ML-DFT-r2SCAN predicts that a-Bi0.62B0.26P0.12O1.62 (remark: a learned potential made the glass) has a low-frequency dielectric constant of 19.7.
ML-DFT-r2SCAN gives a-Ge0.25Te0.75 (remark: a learned potential made the glass) a low-frequency dielectric constant of 28.2.
ML-DFT-r2SCAN gives a-Hf0.64Al0.29Mg0.07OxNy (N/(N+O) = 0.26) (remark: a learned potential made the glass) a low-frequency dielectric constant of 18.0.
ML-DFT-r2SCAN predicts that amorphous Ge54Al38La8 oxide (remark: a learned potential made the glass) has a low-frequency dielectric constant of 9.2.
ML-DFT-r2SCAN gives a-Hf0.79Al0.18Y0.03OxNy (N/(N+O) = 0.06) (remark: a learned potential made the glass) a low-frequency dielectric constant of 18.1.
ML-DFT-r2SCAN predicts that a-As29Ge18S53 (remark: a learned potential made the glass) has a low-frequency dielectric constant of 8.4.
ML-DFT-r2SCAN predicts that amorphous Si81Sr19 oxynitride with 46% N (remark: a learned potential made the glass) has a low-frequency dielectric constant of 8.1.
ML-DFT-r2SCAN gives amorphous K46Sc33Zr11La10 oxide (remark: a learned potential made the glass) a low-frequency dielectric constant of 14.7.
ML-DFT-r2SCAN predicts that a-Si0.65Al0.19La0.16O1.825 (remark: a learned potential made the glass) has a low-frequency dielectric constant of 7.24.
ML-DFT-r2SCAN predicts that a-Ge0.35Hf0.24Si0.25La0.16O1.92 (remark: a learned potential made the glass) has a low-frequency dielectric constant of 10.8.
ML-DFT-r2SCAN predicts that amorphous Hf68Ta22Nb10 oxide (remark: a learned potential made the glass) has a low-frequency dielectric constant of 19.4.
ML-DFT-r2SCAN gives amorphous Ge49Si15Se36 (remark: a learned potential made the glass) a low-frequency dielectric constant of 16.5.
ML-DFT-r2SCAN predicts that amorphous Nb25W49Se26 (remark: a learned potential made the glass) has a low-frequency dielectric constant of 18.2.
ML-DFT-r2SCAN predicts that a-Hf0.5Zr0.42Sc0.08O1.96 (remark: a learned potential made the glass) has a low-frequency dielectric constant of 21.4.
ML-DFT-r2SCAN gives a-Si–C (75 at.% Si and 25 at.% C, 2.671 g/cm3) (remark: a learned potential made the glass) a low-frequency dielectric constant of 18.3.
ML-DFT-r2SCAN predicts that a-As50Ge6In3Se41 (remark: a learned potential made the glass) has a low-frequency dielectric constant of 12.7.
ML-DFT-r2SCAN predicts that amorphous Ta54Zr46 oxide (remark: a learned potential made the glass) has a low-frequency dielectric constant of 21.0.
ML-DFT-r2SCAN predicts that a-Y0.38Hf0.35Ta0.27O1.945 (remark: a learned potential made the glass) has a low-frequency dielectric constant of 19.5.
ML-DFT-r2SCAN gives a-Ge19Hf10Te71 (remark: a learned potential made the glass) a low-frequency dielectric constant of 26.3.
ML-DFT-r2SCAN gives a-Ta0.69Nb0.2Si0.11O2.445 (remark: a learned potential made the glass) a low-frequency dielectric constant of 17.2.
ML-DFT-r2SCAN predicts that a-K0.81Mg0.19O0.595 (remark: a learned potential made the glass) has a low-frequency dielectric constant of 10.2.
ML-DFT-r2SCAN gives amorphous Zr87Zn13 oxide (remark: a learned potential made the glass) a low-frequency dielectric constant of 23.5.
ML-DFT-r2SCAN predicts that a-Si0.78B0.12Zr0.1O1.94 (remark: a learned potential made the glass) has a low-frequency dielectric constant of 4.47.
ML-DFT-r2SCAN predicts that a-Ba0.59Hf0.23Sr0.18OxNy (N/(N+O) = 0.21) (remark: a learned potential made the glass) has a low-frequency dielectric constant of 16.9.
ML-DFT-r2SCAN gives a-Sn0.46Sr0.29Ti0.25O1.71 (remark: a learned potential made the glass) a low-frequency dielectric constant of 15.5.
ML-DFT-r2SCAN predicts that a-Si0.55Zr0.24Ta0.21OxNy (N/(N+O) = 0.31) (remark: a learned potential made the glass) has a low-frequency dielectric constant of 11.8.
ML-DFT-r2SCAN gives a-Al0.58Ti0.42O1.71 (remark: a learned potential made the glass) a low-frequency dielectric constant of 15.8.
ML-DFT-r2SCAN predicts that amorphous Zr79Mn14Sr7 oxynitride with 43% N (remark: a learned potential made the glass) has a low-frequency dielectric constant of 25.8.
ML-DFT-r2SCAN gives amorphous Ta38Ge10Se52 (remark: a learned potential made the glass) a low-frequency dielectric constant of 17.1.
ML-DFT-r2SCAN gives amorphous Mg37N63 at 2.403 g/cm³ (remark: a learned potential made the glass) a low-frequency dielectric constant of 11.4.
ML-DFT-r2SCAN gives a-Hf0.68Zr0.18Nb0.14O2.07 (remark: a learned potential made the glass) a low-frequency dielectric constant of 20.8.
ML-DFT-r2SCAN predicts that a-Hf0.45Al0.39Ti0.16O1.805 (remark: a learned potential made the glass) has a low-frequency dielectric constant of 16.2.